- junction between Si₀.₁₅₆₂₅Ge₀.₈₁₂₅Sn₀.₀₃₁₂₅ and Ge grown on Si₀.₂₅Ge₀.₇₅(001): ML-HSE06+SOC predicted bandgap of the first layer 0.80 eV